Approximate values from a learned model for known or invented materials (not first-principles results)

Q: What does ML-r²SCAN give for HfFe2Si2 [I4/mmm]?
A: The ρ × λ (best axis) is 19.6 ×10⁻¹⁶ Ω m².

Task: estimate the ML-r²SCAN result for Sc2CoGa8 [P21/m].
Answer: ρ × λ (best axis) 13.1 ×10⁻¹⁶ Ω m²

Q: What does ML-r2SCAN+rVV10 give for Bi2IrO7 [Pc]?
A: The ρ × λ (best axis) is 93 ×10⁻¹⁶ Ω m².

Q: What does ML-r²SCAN give for Ta3V4ZnSi4C [P2/c]?
A: The ρ × λ (best axis) is 18.4 ×10⁻¹⁶ Ω m².

Task: estimate the ML-r²SCAN result for Hf2ZrIr2In3 [Amm2].
Answer: ρ × λ (best axis) 14.2 ×10⁻¹⁶ Ω m²

Q: What does ML-r²SCAN give for HfZr4TiSi4 [P4/m]?
A: The ρ × λ (best axis) is 20.8 ×10⁻¹⁶ Ω m².

Task: estimate the ML-r²SCAN result for Al18Ni2Ge3As12W5 [P-3m1].
Answer: ρ × λ (best axis) 35.2 ×10⁻¹⁶ Ω m²

Task: estimate the ML-r²SCAN result for Ca2Rh4PdBi3 [P-4m2].
Answer: ρ × λ (best axis) 16.5 ×10⁻¹⁶ Ω m²

Task: estimate the ML-r²SCAN result for Lu3Pt2Ge3 [Cmcm].
Answer: ρ × λ (best axis) 23.1 ×10⁻¹⁶ Ω m²

Q: What does ML-r²SCAN give for MoPt2 [Pnma]?
A: The ρ × λ (best axis) is 8.3 ×10⁻¹⁶ Ω m².

Q: What does ML-r²SCAN give for PdNiBi [P-62m]?
A: The ρ × λ (best axis) is 12.8 ×10⁻¹⁶ Ω m².

Task: estimate the ML-r²SCAN result for ScHf2Cu4Si4 [Immm].
Answer: ρ × λ (best axis) 17.0 ×10⁻¹⁶ Ω m²